Predictions of a model fitted to DFT for materials that may not exist (not simulated directly):

With ML-DFT (PBEsol), we obtain for a V_N[0] center in Nb2Hf7N9 (Fm-3m) a change of the net moment by a vacancy of 0.000 μB. With ML-r2SCAN + spin-orbit coupling, we obtain for BeLuCsSe3 (R3) a conduction spin splitting coefficient α of 0.0949 eV Å. Calculations on FePd(101) on a MgPd(110) substrate with ML-r2SCAN+rVV10 yield a contact potential of 0.54 eV. Calculations on a H_i center in BaS3 (P-421m) (growth conditions most conducive to defect formation) with ML-r2SCAN+rVV10 with HSE06 band edges (remark: further charges may be stable) yield a formation energy with Fermi level at valence band top (charge 0) of 1.64 eV. With ML-r2SCAN+rVV10 with HSE06 band edges, we obtain for cubic PbTiO3(100) contacted by TiAl(101) (remark: this method failed a lab check) a hole barrier of 2.56 eV. With ML-r2SCAN meta-GGA, we obtain for NbLaBa2Se6 (R-3) a density of 5.24 g/cm³. Calculations on LaAsSe3 (Pna21) with ML-r2SCAN shifted to the HSE06 gap yield a refractive index at long wavelengths of 3.25. Calculations on Li4V5O10 (P1) with ML-r2SCAN+U shifted to the HSE06 gap yield a refractive index at 589 nm of 2.53.